Provenance: each value below was estimated by a machine-learned model emulating the named method, and none was calculated or measured. Some random noise has been added.

Next is the V_O-Sr_Al associate in corundum (aluminum(III) oxide), where estimated HSE puts the Eb (positive = bound) for neutral pair from neutral constituents at about 6.0 eV.
If estimated HSE is used for interstitial Ru next to interstitial Ti in CaF2 (Fm-3m), the resulting pairing energy (neutral pair from neutral constituents, positive if bound) is 1.19 eV.
Turning to a Ga–vacancy defect pair (Ga(Ti)–Va(Sr)) in antiferrodistortive strontium titanium trioxide, the estimated HSE complex binding energy (neutral pair from neutral constituents, positive if bound) amounts to about -0.74 eV.
If you need the binding energy (neutral defects, energy cost of separating the pair) for a complex of interstitial platinum and interstitial ruthenium in GaSb-I, estimated HSE gives 1.1 eV.
In estimated HSE, the E_b (neutral defects, positive = bound) associated with substitutional cobalt on the gallium site complexed with a hydrogen interstitial in cubic gallium arsenide is 1.6 eV.
As for a vacancy of O next to interstitial Nb in tetragonal SrTiO3 (I4/mcm), the pair binding energy (> 0 is attractive) for neutral defects with estimated HSE comes out at 0.83 eV.
For reference, the estimated HSE pair binding energy for neutral pair from neutral constituents (positive = bound) for ruthenium in an interstitial position neighboring sulfur-site fluorine in tungstenite (WS2) (P63/mmc) is about 0.08 eV.
We report the estimated HSE pair binding energy (neutral pair from neutral constituents, isolated defects minus complex) for the Ga–O complex (Ga_Sr–O_i) in tetragonal O3SrTi (I4/mcm) as 4.00 eV.
Property: pairing energy (positive = bound) for neutral pair from neutral constituents; system: Br on N's site next to interstitial Co in wurtzite GaN (P63mc); estimated HSE value: 0.6 eV.
